Properties predicted by machine learning for possibly hypothetical materials

According to ML-r2SCAN+rVV10 and r2SCAN, LaPaTe2 (Cm, no. 8) has an elastic constant C12 of 39 GPa.
At the ML-r2SCAN+rVV10 level, amorphous Ni34Ge33Zn26Al7 oxide (remark: a learned potential made the glass) shows an average cation CN of 4.49.
At the ML-DFT (r2SCAN) level, Cu3GaSb (P2_1/m, no. 11) shows a D(E_F) with spin-orbit interaction of 0.303 per eV per atom.
At the ML-DFT (r2SCAN) level, GeHfO4 (P1, no. 1) shows a largest effective transverse piezoelectric coefficient of a clamped film of 0.90 C/m².
According to ML-DFT (r2SCAN), a neutral titanium vacancy in Cu3S4Ti (P-43m, no. 215) (Ti-rich conditions) has an unrelaxed defect formation energy of 6.9 eV.
According to ML-DFT (r2SCAN), CsLiNb2O8Tl4 (P-1, no. 2) (T = 300 K) has a heat-capacity-weighted mean anharmonic linewidth relative to frequency (%) of 6.82.
At the ML-DFT (r2SCAN) level, AgBa4 (Pm-3m, no. 221) shows a dielectric loss factor ε″ at 633 nm wavelength of 7.2.
At the ML-DFT (r2SCAN) level, SrSn(PO4)2 (C2/m) shows an elastic constant C12 of 39 GPa.
According to ML-r2SCAN+rVV10, C16H13F6Y5O (P1, no. 1) has a gap to the next-higher conduction band of 0.28 eV.
At the ML-DFT (r2SCAN) level, Ca5F12In2 (C2/m, no. 12) shows an estimated band gap volume deformation potential of 2.20 eV.
At the ML-r2SCAN with spin–orbit coupling level, C5H16I2O9S2Zn (P-1, no. 2) shows a coefficient α of the linear-in-k spin splitting in the conduction band of 0.0000 eV Å.
At the ML-r2SCAN shifted to the HSE06 gap level, CdNa2O4Pb (I-42m, no. 121) shows an estimated onset–gap separation (E_onset − E_gap) of 0.056 eV.
According to ML-DFT (r2SCAN), AlB4Lu (P312, no. 149) has a smallest principal Drude plasma energy ħω_p of 3.31 eV.
According to ML-DFT (r2SCAN), InSc3O6 (C2) (at 300 K) has a median lifetime of heat-carrying phonons of 18.6 ps.
According to ML-hybrid DFT (HSE06), substitutional lithium on the scandium site in As8Ga7Sc (F-43m, no. 216) (remark: further charges may be stable) has an E_c − ε(−/0) of 1.22 eV.
At the ML-DFT (r2SCAN) level, La3InAl2 (Pbca) shows a fraction of daylight transmitted by a 10-nm-thick film of 18.9 %.